Estimates for ideal, clean interfaces

Within ML-estimated r2SCAN+rVV10, orthorhombic TiGe2(010) on a hexagonal BN(0001) substrate (remark: this method failed a lab check: work of separation) is found to have a work of separation of 0.4 J/m².

Within ML-estimated r2SCAN+rVV10, monoclinic MoO2(10-1) on a cubic Ca(110) substrate is found to have a work of separation of 2.4 J/m².

oP10-CrB4(001) on a hexagonal Ti2InN(0001) substrate was studied in ML-estimated r2SCAN+rVV10, where its work of separation equals 5.3 J/m².

tetragonal ZnGeP2(100) on a hexagonal ZnO(11-20) substrate was studied in ML-estimated r2SCAN+rVV10, where its work of separation equals 1.5 J/m².

Within ML-estimated r2SCAN+rVV10, hexagonal Hf(0001) on a tetragonal GeO2(110) substrate (remark: this method failed a lab check: work of separation) is found to have a work of separation of 3.4 J/m².

Within ML-estimated r2SCAN+rVV10, cubic Si(111) on an orthorhombic La3TaO7(110) substrate is found to have a work of separation of 1.8 J/m².

Within ML-estimated r2SCAN+rVV10, orthorhombic ZrSi(001) on a tetragonal ZrH2(101) substrate is found to have a work of separation of 2.1 J/m².

Within ML-estimated r2SCAN+rVV10, R-3 Y6WO12(10-11) on P63/mmc BN(0001) is found to have a work of separation of 0.5 J/m².

Within ML-estimated r2SCAN+rVV10, tetragonal BaNb7O9(001) on a trigonal SrZn2As2(10-11) substrate (remark: this method failed a lab check: work of separation) is found to have a work of separation of 1 J/m².

Pnma SrCaGe(100) on P-3m1 Ba5Ta4O15(0001) was studied in ML-estimated r2SCAN+rVV10, where its work of separation equals 1.1 J/m².

cubic ScB12(110) on a rhombohedral BiI3(01-12) substrate was studied in ML-estimated r2SCAN+rVV10 (remark: this method failed a lab check: work of separation), where its work of separation equals 1.2 J/m².

orthorhombic Cu3Sn(100) on a cubic MgAl2O4(111) substrate was studied in ML-estimated r2SCAN+rVV10 (remark: this method failed a lab check: work of separation), where its work of separation equals 1.9 J/m².